Estimated by a model fitted to DFT

According to ML-predicted HSE06, the Cu–Sc complex (CuC–ScSi) in 4H-SiC in #186 (remark: shallow levels aren't counted) has a trap level E_t − E_v (2+/+) of 0.17 eV. At the ML-estimated HSE06 level, the La–Ni complex (La_Si–Ni_i) in diamond cubic Si in #227 (remark: shallow levels aren't counted) shows a trap depth E_c − E_t (+/0) of 0.52 eV.